Estimates, from a fitted model

For each compound: ML-estimated bandgap [eV]; ML-estimated thermal conductivity κ [W m⁻¹ K⁻¹]; ML-estimated Young's modulus [gigapascals]
LaCoCuO4 = 0.85 3.2 160
Li2SeO3 (P2_1/c, #14) = 5.23 2.0 62
Cu2ZnSn0.62Si0.38S4 = 1.86 2.3 80
PCrSeO3 = 2.20 4.4 90
NdP0.06As0.94S = 1.02 1.7 110
Sb0.64Bi0.36SeI = 1.45 0.63 28
Ce0.69Ho0.31O1.9 = 3.12 6.8 210
Mg0.06Sr0.94Fe2Se3 = 0.34 1.7 46
CdS0.26Te0.74 = 1.47 2.1 41
Cs5Na2Cr3S8 = 1.80 0.77 30
AlAs0.49Sb0.51 = 1.68 23 90
Li0.94Cu0.06SbTe2 = 0.41 0.9 38
Zn1.8Co0.2Te3O8 = 3.31 1.5 56
Cs5Nd3Zn3TeS9 = 2.77 0.71 41
SrZn9Te4O21 = 3.60 2.3 150
Al0.1Ti0.9O2 = 3.27 4.4 230
BrN = 3.26 2.0 11
Ti3CuGeTe7 = 0.16 0.8 65
Ba2SrS3 = 3.86 3.2 70
Ge2S3 = 2.44 3.0 34
SrMg2AlN3 = 3.33 3.5 180
Mg3AlAs3 = 1.56 2.7 73
Ni0.98Nb0.02O = 3.74 21 230
Sn2SbS1.58Se0.42I3 = 1.55 0.47 25